Output of a DFT surrogate (not simulated directly):

According to ML-r2SCAN, the neutral N vacancy in tetragonal Mo1 N8 Ti7 (P4/mmm) (N-rich limit) has a defect formation energy of 0.8 eV.
At the ML-r2SCAN level, the (21̄0) facet of triclinic Ge1 N2 O6 P2 Si1 (P1̄) (from the bulk band edges) shows an ionization energy of 8.1 eV.
At the ML model of a dielectric-dependent hybrid+SOC level, the interface of β-Ga₁.₇₅In₀.₂₅O₃ with β-In₀.₅Al₀.₅GaO₃ (substrate: β-Al₀.₅Ga₁.₅O₃(001)) (remark: this method failed a lab check) shows an electron barrier from the first layer into the second of 0.1 eV.
At the ML-r2SCAN level, Si in the Co matrix (T = 500 K) shows a free energy of segregation to grain boundaries of -0.3 eV.
According to ML-r2SCAN, trigonal Be3 Ir2 Si1 (P31m) has an estimated band gap of 0.0 eV.
At the ML model of a dielectric-dependent hybrid+SOC level, the interface of PbSn₀.₂₅Zr₀.₇₅O₃ with Pb₀.₅Ba₀.₅TiO₃ (substrate: LaScO₃(001)) (remark: this method failed a lab check) shows a hole barrier from the first layer into the second of 0.0 eV.
At the ML-r2SCAN level, Y4Rh9Si5 (P-6m2) shows an energy of formation of -1.1 eV/atom.
At the ML-r2SCAN level, the (001) facet of monoclinic Ba15 Cl24 O4 Zn1 (Cm) shows a surface energy of 0.3 J/m2.
At the ML-r2SCAN level, amorphous Si61Ce32Y7 oxide (remark: a learned potential made the glass) shows an estimated gap with tail states of 3.0 eV.
At the ML-r2SCAN level, rhombohedral Nd1 O4 Pa1 (R3̄m) shows a bulk modulus of 197 GPa.
According to ML-r2SCAN with HSE06's shift, amorphous (ZrO₂)₀.₈₈₇(SiO₂)₀.₀₈₂(Al₂O₃)₀.₀₃₁ (remark: a learned potential made the glass; this method failed a lab check) has an estimated Tauc gap of 5.2 eV.
At the ML-HSE06 level, monoclinic Ba5 O6 Sr1 (C2/m) shows an electronic permittivity of 3.6.
According to ML-r2SCAN+rVV10, triclinic C₁₀H₁₄CoN₄O₈ (P1̄) has a hole mass of 20 m_e.
At the ML-r2SCAN+rVV10 with HSE06 band edges level, niobium(110) on top of zinc tungstate (010) shows an electron barrier of 0.4 eV.
According to ML-r2SCAN, Ba3La3Ag6Ge4Ir2 (Pmn21) has an energy of formation of -0.5 eV/atom.
According to ML-r2SCAN+rVV10 with HSE06 band edges, CuAu(101) on top of lithium fluoride (110) has an electron barrier of 6.3 eV.
At the ML-HSE06 level, an Y-on-Nb antisite defect in monoclinic Nb1 O4 Y1 (P2/c) (remark: further charges may be stable) shows a transition level above valence band (0/-1) of 0.9 eV.
At the ML-r2SCAN level, CuPdTe (Pnma) shows a shear modulus of 23 GPa.
At the ML-HSE06 level, an interstitial H atom in monoclinic O6 Pb1 Ti2 (C2/m) (remark: further charges may be stable) shows a transition level above valence band (+1/0) of 2.2 eV.
At the ML-r2SCAN+rVV10 with HSE06 band edges level, ML antimony telluride in contact with PtTe (remark: this method failed a lab check) shows an electron barrier of 0.2 eV.
According to ML-RPBE, the (112) facet of tetragonal Al6 Ge1 (P4̄m2) has an adsorption energy of H by RPBE of 0.0 eV.
At the ML-r2SCAN+rVV10 level, amorphous (HfO₂)₀.₅₆₁(Nb₂O₅)₀.₂₂₃(Al₂O₃)₀.₂₁₆ (remark: a learned potential made the glass) shows a density of 6.2 g/cm³.
According to ML-r2SCAN+D3, amorphous Ge₄₂As₁₇Se₄₁ (at.%) (remark: a learned potential made the glass) has an estimated gap without tail states of 1.4 eV.
At the ML-r2SCAN level, tetragonal Ni1 Pt3 Sc4 (P4/mmm) shows a plasma frequency of 6.3 eV.